Neural-network predictions for real and hypothetical materials (not simulated directly)

ML-r2SCAN+rVV10 run on Ta2C(10-10) [P-3m1] on YScO3(110) [Pnma] (remark: this method failed a lab check) finished: ideal work of separation = 2.7 J/m²